Q: What does ML-r2SCAN+rVV10 give for Ba₂ZnAsN in P2₁/m?
A: The spin-orbit-corrected formation energy per atom is -0.95 eV atom⁻¹.

Task: estimate the ML-r2SCAN+U result for Rh₃CrO₆ in P2/m.
Answer: second-order elastic constant C44 96.3 GPa

Q: What does ML-r²SCAN give for LuZnCo7Si8Pd2 in P1?
A: The vibrational Helmholtz free energy at 50 K is 47.6 meV/atom.

Task: estimate the ML-r²SCAN result for TaW₂Hg in F4̄3m.
Answer: interband contribution to ε_2 at 5 eV 14.7

Q: What does ML-r2SCAN+rVV10 give for Fm-3m Au(111) on P21/m PbTi3O7(100)?
A: The d_min (film–substrate) is 2.65 Å.

Q: What does ML-r²SCAN give for Sc3Ir2Ge3 in Cmcm?
A: The imaginary relative permittivity (2nk) at 633 nm is 15.5.

Q: What does ML-r²SCAN give for cadmium pyroarsenate in C2/m?
A: The second-order elastic constant C33 is 160 GPa.

Q: What does ML-r2SCAN+U give for Ca₂SiNiGeO₇ in Cc?
A: The second-order elastic constant C12 is 75 GPa.